Formula & Symmetry & Case & Method & Remark & Result \\
\hline
HfMo$_2$O$_8$ & P-31c, #163 & F-on-O substitution (F$_\text{O}$) & an ML model of the study of a defect (r²SCAN+rVV10, against HSE06's band edges) & further charges may be stable & defect formation energy for a midgap Fermi level, minimized over the allowed atomic chemical potentials -0.2 eV \\
Zr$_2$SnSb$_2$(301) & P4/mbm, #127 & - & ML-r²SCAN+rVV10 & - & work function φ 4.3 eV \\
Y$_2$Rh$_3$Si(0001) & R-3m, #166 & - & ML-r2SCAN & - & work function φ 2.8 eV \\
amorphous Al1O0.6P0.6 on 4H-SiC & - & - & ML-r²SCAN with hybrid band edges & a learned potential made the glass; this method failed a lab check & conduction-edge offset (Al$_1$O$_{0.6}$P$_{0.6}$ relative to 4H-SiC) 0.4 eV \\
Sc2Mn(PO4)2 & P-1 & - & ML-r²SCAN+U & - & hole effective mass 15 m_0 \\
CaSnO$_3$(001) covered by W(110) & - & - & ML-r²SCAN+rVV10 with HSE06 band edges & - & barrier height Φ$_{Bn}$ 0.2 eV \\
PdOsIrAl & F-43m, #216 & - & ML-r2SCAN & - & bulk modulus 266 GPa \\
CaSO$_4$ & Pnma, #62 & Li-on-Ca substitution (Li$_\text{Ca}$), Δμ at the growth limit of lowest defect ΔH$_f$ & ML-r²SCAN with HSE06 band edges & further charges may be stable & ΔH$_f$ (E$_F$ = E$_{VBM}$ + E$_g$/2) -1.0 eV \\
Sr$_3$In$_2$O$_5$Cl$_2$ & I4/mmm, #139 & - & ML-r2SCAN & - & formation enthalpy -2.5 eV per atom \\
Be$_3$CdSi$_4$Ag$_8$Te$_{12}$Se$_4$ & Cm, #8 & - & ML-r²SCAN+rVV10 & - & CBM effective mass 0.26 m_0 \\
BeSi$_3$–amorphous HfO$_2$ interface, with 2 interfacial O atoms per nm² & - & - & ML-r2SCAN & a learned potential made the glass & rigid work of separation 3.1 J m-2 \\
Sr$_3$SnO$_4$ & P2$_1$/m, #11 & - & ML-r²SCANh & - & formation enthalpy -2.6 eV per atom \\
RbCu$_2$NbPd$_4$ & Ama2, #40 & - & ML-r2SCAN & without LO-TO splitting & maximum zone-center phonon frequency (no LO-TO splitting) 258 1/cm \\
Sr$_3$AgAl$_3$ & C2/m, #12 & - & ML-rev-vdW-DF2 & - & predicted bandgap energy 0.0 eV \\
Al$_3$Mg–amorphous Al$_2$O$_3$ interface, with 2 interfacial O atoms per nm² & - & - & ML-r2SCAN & a learned potential made the glass & rigid work of separation 2.1 J m-2 \\
LiBa4Ge2ON5 & P-1 & (100) surface, from the bulk band edges & ML-HSE06 & - & ionization energy 2.5 eV \\
ordered Ca$_{0.5}$Sr$_{0.5}$ZnOS & P3m1, #156 & C-on-O substitution (C$_\text{O}$), Δμ at the growth limit of lowest defect ΔH$_f$ & ML-r²SCAN with HSE06 band edges & further charges may be stable & ΔH$_f$ (E$_F$ = E$_{VBM}$ + E$_g$/2) 4.8 eV \\
Al2SiTe & I-42d & C on Te's site & ML-r²SCAN+rVV10 with HSE06 band edges & further charges may be stable & E(0/−) - E$_{VBM}$ 0.0 eV \\
Sc$_4$Ti$_2$O$_3$N$_3$(01-14) & P-3m1, #164 & - & ML-r2SCAN & - & surface energy γ 1.4 J m-2 \\
LaPb3 on β-Ga2O3(-201) & - & - & ML-r²SCAN with HSE06 band edges & this method failed a lab check & barrier height Φ$_{Bn}$ -0.1 eV \\
amorphous As$_{0.49}$Se$_{0.37}$Sb$_{0.09}$Ge$_{0.05}$ & - & - & ML-r²SCAN+D3 & a learned potential made the glass & E$_{form}$ 0.0 eV per atom \\
Al0.8125Ga0.1875P/Al0.25Ga0.75As0.0625P0.9375 on AlAs0.0625P0.9375(110) & - & - & ML-HSE06 + SOC & this method failed a lab check & ΔE$_c$ (Al$_{0.25}$Ga$_{0.75}$As$_{0.0625}$P$_{0.9375}$ relative to Al$_{0.8125}$Ga$_{0.1875}$P) 0.3 eV \\
BaGe/4H-SiC(000-1) & - & - & ML-r2SCAN & - & areal energy density of the interface 1.8 J m-2 \\
NiTcO$_3$ & R3c, #161 & - & ML-r²SCAN+U & - & predicted bandgap energy 1.5 eV \\